# Values estimated by a neural network for known or invented materials (not first-principles results)

At the ML-r2SCAN+rVV10 with HSE06 band edges level, a LiCl(100) (Fm-3m)/Na2PtO2(001) (Immm) stack shows a VBO (film relative to the substrate) of -3.33 eV.
According to ML-r2SCAN+rVV10 with HSE06 band edges, a CaS(100) (Fm-3m)/MgI2(0001) (P-3m1) stack has a VBO (film relative to the substrate) of 1.54 eV.